Surrogate-model predictions for known or invented materials.

When Mg1 Rh1 Sb1 Ti1 (space group F-43m) is calculated with ML-r2SCAN, the compression modulus is 129 GPa.

We ran ML-r2SCAN on the neutral Cr vacancy (Vac_Cr) in Al1 Cr4 V6 (space group Cmmm) (Cr-rich growth conditions) and found that its E_form is 2.26 eV.

We ran ML-r²SCAN+rVV10 with HSE06 band edges on Pnma LaInO3(100) on Pmc21 ScAlN2(110) [wurtzite (10-10)] and found that its valence band offset (LaInO3 relative to ScAlN2) is -1.48 eV.

We ran ML-r²SCAN+rVV10 with HSE06 band edges on Cu3Au(111)/Al2O3(0001) (corundum type) and found that its ΦBn is 5.33 eV.

We ran an ML model of a dielectric-dependent hybrid + spin-orbit coupling on the SrTi0.5Zr0.5O3/SrZrO3 heterojunction, strained to LaAl0.5Lu0.5O3 (001) (remark: this method failed a lab check) and found that its valence band offset (SrZr0.5Ti0.5O3 relative to SrZrO3) is 0.32 eV.

When Mo4AlC2P (space group P-6m2) is calculated with ML-r2SCAN, the enthalpy of formation is -0.25 eV per atom.

We ran ML-r2SCAN on Pt2 Y2 Zn1 (space group Immm) and found that its αV/3 at room temperature is 11.5 ppm/°C.

When Sc3Pt2 (space group P-3m1) is calculated with ML-PBEsol, the ρ(300 K) is 27.2 μΩ-cm.

When LiCu5Pt6 (space group Cmmm) is calculated with ML-r2SCAN, the enthalpy of formation is -0.25 eV per atom.

When Ca2 Ga3 In1 Zn2 (space group P1) is calculated with ML-r2SCAN, the ρ(300 K) is 24.4 μΩ-cm.

When Ac1 Ag1 Se1 Te1 (space group R-3m) is calculated with ML-r²SCAN+rVV10, the valence-band hole effective mass is 1.16 m₀.

We ran an ML model of the study of adsorption in HSE06 (starting from r²SCAN's structures) on the (0001) surface plane of Al1 Hf1 O1 Tb1 (space group R3m) and found that its HSE06 adsorption energy of H is -1.28 eV.

When R-3m Al4C3(0001) on P-4m2 CdZnTe2(100) [zincblende (110)] is calculated with ML-r²SCAN+rVV10 (remark: this method failed a lab check), the work of separation per unit area is 0.30 J m⁻².

We ran ML-r²SCAN+rVV10 with HSE06 band edges on MnAl(201) on a K3OI(110) substrate (remark: this method failed a lab check) and found that its ΦBn is 1.90 eV.

When Ba1 P1 Pt1 (space group P21/c) is calculated with ML-r²SCAN+rVV10, the enthalpy of formation is -1.24 eV per atom.

We ran ML-HSE06 + spin-orbit coupling on the GaSb/In0.125Al0.75Ga0.125Sb heterojunction, strained to In0.375Al0.625Sb (001) (remark: this method failed a lab check) and found that its conduction band offset (In0.125Al0.75Ga0.125Sb relative to GaSb) is 0.66 eV.

We ran ML-r²SCAN+rVV10 on amorphous Sc85W15 oxide (remark: a learned potential made the glass) and found that its Young's modulus E is 119 GPa.

When c-BN(001) contacted by TaB is calculated with ML-r²SCAN with HSE06 band edges (remark: this method failed a lab check), the ΦBn is 2.90 eV.

We ran ML-PBEsol on platinum monobismuthide (space group P-6m2) and found that its compression modulus is 128 GPa.

We ran ML-r2SCAN on a-Ta59Ge26Co15 (remark: a learned potential made the glass; the modulus is about 15% above a fully relaxed glass's) and found that its Young's modulus E is 161 GPa.

When Ac4 In3 Pt1 (space group Pmm2) is calculated with ML-r2SCAN, the compression modulus is 47.8 GPa.

When Bi on O's site in K2Mg(H2P2O7)2·2H2O (space group P-1) is calculated with ML-HSE06 (remark: further charges may be stable), the (0/-) acceptor level above the valence band is 4.39 eV.

We ran ML-r2SCAN on Ba1 F48 Sn8 Sr7 (space group Fm-3m) and found that its compression modulus is 45.7 GPa.

When the Cs vacancy (V_Cs) in Cs2 F6 Hg1 Pd1 (space group I4/mmm) is calculated with ML-DD-RSH-CAM (remark: further charges may be stable), the (+/0) donor level above the valence band is 1.05 eV.

We ran ML-r2SCAN on melt-quenched amorphous La2O3-Al2O3-SiO2 (molar ratio 50.4:26.5:23) (remark: a learned potential made the glass) and found that its formation energy is -3.44 eV per atom.

When N in Ir at 400 K is calculated with ML-r2SCAN, the ΔG_seg (bulk → GB) is -1.25 eV.

When C4 Nb1 Sm1 (space group C2/c) is calculated with ML-r2SCAN (remark: without LO-TO splitting), the top zone-centre optical mode is 1513 cm-1.

When Hg1 K1 S3 Y1 (space group Cmcm) is calculated with ML-HSE06, the estimated VBM–CBM gap is 2.81 eV.

When AuBaAsS4 (space group P21/m) is calculated with ML-r²SCAN+rVV10 (remark: without LO-TO splitting), the top zone-centre optical mode is 441 cm-1.

We ran ML-r2SCAN on Au4 Ca1 Ga2 Y1 (space group P-6m2) and found that its compression modulus is 87 GPa.

When a Ni atom occupying a Pt lattice site (Ni_Pt) in O3 Pt1 Zn1 (space group R3c) (optimal growth conditions for forming the defect) is calculated with ML-r²SCAN with HSE06 band edges (remark: further charges may be stable), the defect formation energy with EF halfway between the VBM and CBM is 0.76 eV.

We ran ML-r²SCAN+rVV10 on C4 Rh1 Sr3 (space group C2/m) and found that its enthalpy of formation is -0.22 eV per atom.